crystal & symmetry & case & theory & remark & result \\
\hline
IrAu14Si & P4/mmm & - & ML-r²SCAN & - & reflectance (dip in reflectance) 51.1 % \\
Hf1 Li4 O4 & R3c & - & ML-r2SCAN shifted to the HSE06 gap & - & efficiency of an ideal solar cell 0.5 μm thick by direct absorption 0.1 % \\
In1 Ni2 Sr1 & Fm$\bar{3}$m & - & ML-r²SCAN & - & interband ε2 (3 eV) 7.37 \\
Cu(111)/B-terminated MgB$_2$(0001) (aluminium diboride structure) & - & - & ML-r2SCAN+rVV10 & this method failed a lab check & contact angle 1 degrees \\
F1 Mn4 O7 & I4/m & - & ML-r2SCAN+U & - & largest atomic moment 3.15 μB \\
Se4 Te1 U4 & C2/m & - & ML-r2SCAN+rVV10 & - & volume 27.8 Å³/atom \\
Im$\bar{3}$m Li(110) on a Pm$\bar{3}$m ScPd$_3$(100) substrate, coincidence cell 4 & - & - & ML-r2SCAN+rVV10 & - & contact potential -1.47 eV \\
Ag1 Al4 Sc1 & F$\bar{4}$3m & - & ML-r²SCAN & - & reflectance (550 nm) 63.2 % \\
Au3 Cu3 Si1 & Imm2 & - & ML-r²SCAN & - & elastic constant (C11) 192 GPa \\
hexagonal SrAl$_2$O$_4$ & P6$_3$ & (12$\bar{3}$0)-oriented surface, from the bulk band edges & ML-r²SCAN & - & electron affinity 1.71 eV \\
Ag1 Er1 Ni4 & P2/m & - & ML-r²SCAN & - & vibrational free energy (100 K) 26.4 meV/atom \\
Mn4Al3Sb & R-3m & - & ML-r²SCAN & - & interband ε2 (2 eV) 19.4 \\
ordered NbW$_{0.25}$Mo$_{0.75}$ & P4/mmm & - & ML-r²SCAN & - & interband ε2 (1.5 eV) 26.2 \\
Ca1 Os1 Pt3 Si3 Sr1 & P23 & - & ML-r²SCAN & - & Young's modulus 143 GPa \\
Cu16AuTe15Se32 & P-4 & - & ML-r2SCANh & - & magnetisation 0.011 T \\
Al1 B24 Nb2 Sc6 Th3 & Pm & - & ML-r²SCAN & - & interband ε2 (2 eV) 16.3 \\
NbTeSn & F-43m & at 300 K & ML-r²SCAN & - & isochoric heat capacity 1.57 MJ/(m³ K) \\
Pd2Ti4N3 & P-3m1 & - & ML-r²SCAN & - & Poisson ratio 0.312 \\
Bi4 Ni1 Pt8 Sr6 V7 & Cmcm & - & ML-r²SCAN & - & transverse sound speed 1.85 km/s \\
O5 P1 Sc1 V1 & P$\bar{1}$ & - & ML-r2SCAN+U & - & vibrational free energy (600 K) -4 meV/atom \\
Bi1 H3 Hf3 O6 & R3m & - & ML-r²SCAN & - & largest shear d 14.1 pC/N \\
In4 Sb1 Si1 Zr10 & I4/mcm & - & ML-r²SCAN & - & elastic constant (C44) 52.7 GPa \\
Mg4 Ni7 O11 & P321 & - & ML-r2SCAN+U & - & distance to the next conduction band of its spin 0.04 eV \\
Be1 Na6 O4 & P6$_3$mc & - & ML-r²SCAN & - & hole density of states mass 14.7 m_e \\
ordered CaAl$_{0.75}$In$_{0.25}$NO & P4/mmm & - & ML-r2SCAN shifted to the HSE06 gap & - & efficiency of an ideal solar cell 0.5 μm thick by direct absorption 6.4 % \\
Co1 Rh2 S4 & Fd$\bar{3}$m & at T = 300 K & ML-r²SCAN & - & lattice thermal conductivity 30.7 W/(m K) \\
Cd1 Mg2 Te3 & Cc & - & ML-DD-r2SCANH with spin-orbit coupling & - & excess of the least direct gap over the band gap by DD-r2SCANH 0.000 eV \\
O28 P1 Ta7 Zn8 & Pm & Zn monovacancy, growth conditions most conducive to defect formation & ML-r2SCAN with HSE06 band edges & further charges may be stable & formation energy with Fermi level at valence band top (charge -1) 4.82 eV \\
Ag1 O1 S1 Sb1 & R3m & - & ML-r2SCAN+rVV10 & - & estimated gap slope with log volume 1.00 eV \\
Bi12 Cd15 Hg8 Rh15 & Cm & - & ML-r²SCAN & - & cohesive energy 2.71 eV/atom \\
Co1 Cu2 Ni6 & P$\bar{6}$m2 & - & ML-r²SCAN & - & net moment 0.628 μB/atom \\
O3 Sm1 Zr1 & Pnma & - & ML-r2SCAN+U & - & density 7.12 g/cm³ \\